# Output of a DFT surrogate for possibly hypothetical materials (not first-principles results)

Compound  Space group  Theory  Single-crystal elastic constant C44 [GPa]
Nb2CrB2  P4/mbm  ML-DFT-r2SCAN  221.3
BeNbHgS6  Pna21  ML-DFT-r2SCAN  13.3
Cr2In2CuSnF9  Cm  ML-r²SCAN+U+rVV10  13.0
Nb3NiCu7  Cmcm  ML-DFT-r2SCAN  77.2
La2HfO5  Pnma  ML-DFT-r2SCAN  60.9
Sc2HfRh3Ge3  Amm2  ML-DFT-r2SCAN  79.1
Sr2ZrGeO6  I4/mmm  ML-r²SCAN+U  99.8
PrPt4B  P6/mmm  ML-DFT-r2SCAN  57.1
Ca3InSb2Pd2Au10  P-31m  ML-DFT-r2SCAN  17.4
Mg3NbN3  P63/m  ML-DFT-r2SCAN  72.8
Pa3NiAl3Ge2  P-62m  ML-DFT-r2SCAN  87.7
InBr3  Pm-3m  ML-DFT-r2SCAN  7.9
Ca2Ir3AuGe4  R-3m  ML-DFT-r2SCAN  34.4
NiCo  Pm-3m  ML-DFT-r2SCAN  152.8
C4H3N3S4Zn  Pca21  ML-r²SCAN+rVV10  6.5
BaLiZn2Ga2  P-3m1  ML-DFT-r2SCAN  29.3
Ti4ZnGaC2  P-6m2  ML-DFT-r2SCAN  74.2
Y12GaFeSe10  C2/m  ML-DFT-r2SCAN  55.8
Ir4RhGa5  P4/mmm  ML-DFT-r2SCAN  73.1
Zr3SnO8  P2  ML-DFT-r2SCAN  71.7
RaSr2Sb2  P-3m1  ML-r²SCAN+rVV10  17.6
Mg2CrNiO6  R3  ML-r²SCAN+U  71.2
SrAg5Ga7  Imm2  ML-DFT-r2SCAN  29.4
P32H32N2  Cm  ML-r²SCAN+rVV10  4.1